Q: What does ML-r2SCAN with HSE06 band edges give for a P antisite on the Al site (P$_{\mathrm{Al}}$) in rhombohedral TlAlP$_{2}$ [R3m] (in the growth regime where the defect forms most readily) (remark: further charges may be stable)?
A: The formation energy with Fermi level at valence band top (charge -1) is 3.29 eV.

Task: estimate the ML-r2SCAN with HSE06 band edges result for Li incorporated on the Zn sublattice (Li$_{\mathrm{Zn}}$) in orthorhombic MgZn$_{2}$S$_{3}$ [Imm2] (in the growth regime where the defect forms most readily) (remark: further charges may be stable).
Answer: formation energy with Fermi level at valence band top (charge -1) 1.83 eV

Q: What does ML-r2SCAN with HSE06 band edges give for In incorporated on the Sc sublattice (In$_{\mathrm{Sc}}$) in orthorhombic Y$_{3}$ScO$_{6}$ [Cmc2$_{1}$] (in the growth regime where the defect forms most readily) (remark: further charges may be stable)?
A: The formation energy with Fermi level at valence band top (charge -1) is 4.56 eV.

Task: estimate the ML-r2SCAN with HSE06 band edges result for a missing Cu atom (v$_{\mathrm{Cu}}$) in orthorhombic SrCu$_{2}$Te$_{2}$ [Pnma] (in the growth regime where the defect forms most readily) (remark: further charges may be stable).
Answer: formation energy with Fermi level at valence band top (charge -1) 0.24 eV

Task: estimate the ML-r2SCAN with HSE06 band edges result for interstitial F in SrGeF6 [Fm-3m] (in the growth that favours it most) (remark: further charges may be stable).
Answer: formation energy with Fermi level at valence band top (charge -1) 5.00 eV

Q: What does ML-r2SCAN with HSE06 band edges give for Ti incorporated on the Nb sublattice (Ti$_{\mathrm{Nb}}$) in monoclinic BaNb$_{2}$TeO$_{8}$ [P2$_{1}$/c] (in the growth regime where the defect forms most readily) (remark: further charges may be stable)?
A: The formation energy with Fermi level at valence band top (charge -1) is 1.97 eV.

Q: What does ML-r2SCAN+rVV10 with HSE06 band edges give for Se vacancy in Ag2Fe2S3Se [C2] (in the growth that favours it most) (remark: further charges may be stable)?
A: The formation energy with Fermi level at valence band top (charge -1) is 3.07 eV.

Task: estimate the ML-r2SCAN with HSE06 band edges result for a missing O atom (v$_{\mathrm{O}}$) in tetragonal silicon dioxide (SiO$_{2}$) [P4$_{2}$/mnm] (in the growth regime where the defect forms most readily) (remark: further charges may be stable).
Answer: formation energy with Fermi level at valence band top (charge -1) 9.92 eV

Q: What does ML-r2SCAN+rVV10 with HSE06 band edges give for interstitial O in B6WO12 [R-3] (in the growth that favours it most) (remark: further charges may be stable)?
A: The formation energy with Fermi level at valence band top (charge -1) is 5.59 eV.

Q: What does ML-r2SCAN with HSE06 band edges give for H in an interstitial position (H$_{\mathrm{i}}$) in monoclinic Ga$_{7}$BN$_{8}$ [Cm] (in the growth regime where the defect forms most readily) (remark: further charges may be stable)?
A: The formation energy with Fermi level at valence band top (charge -1) is 4.69 eV.

Task: estimate the ML-r2SCAN with HSE06 band edges result for O incorporated on the Te sublattice (O$_{\mathrm{Te}}$) in rhombohedral GeSiTe$_{2}$ [R3m] (in the growth regime where the defect forms most readily) (remark: further charges may be stable).
Answer: formation energy with Fermi level at valence band top (charge -1) 2.28 eV

Q: What does ML-r2SCAN with HSE06 band edges give for Ga on Ge's site in Ga4GeO7 [I-42m] (in the growth that favours it most) (remark: further charges may be stable)?
A: The formation energy with Fermi level at valence band top (charge -1) is 4.20 eV.

Q: What does ML-r2SCAN with HSE06 band edges give for Ge on C's site in LiB13C2 [Imma] (in the growth that favours it most) (remark: further charges may be stable)?
A: The formation energy with Fermi level at valence band top (charge -1) is 5.72 eV.

Task: estimate the ML-r2SCAN with HSE06 band edges result for H vacancy in Sb3O4H [P21/c] (in the growth that favours it most) (remark: further charges may be stable).
Answer: formation energy with Fermi level at valence band top (charge -1) 2.28 eV

Q: What does ML-r2SCAN with HSE06 band edges give for H in an interstitial position (H$_{\mathrm{i}}$) in beta-lanthanum disulphide (in the growth regime where the defect forms most readily) (remark: further charges may be stable)?
A: The formation energy with Fermi level at valence band top (charge -1) is 2.85 eV.

Task: estimate the ML-r2SCAN+rVV10 with HSE06 band edges result for Al incorporated on the Mg sublattice (Al$_{\mathrm{Mg}}$) in orthorhombic Ba$_{2}$MgBiSb [Cmc2$_{1}$] (in the growth regime where the defect forms most readily) (remark: further charges may be stable).
Answer: formation energy with Fermi level at valence band top (charge -1) 2.28 eV